Estimated by a model fitted to DFT

wurtzite ZnO [P63mc], Cd on Zn's site next to Sn on Zn's site | surrogate DFT-HSE06 | binding energy (positive means attraction) for neutral pair from neutral constituents: 0.12 eV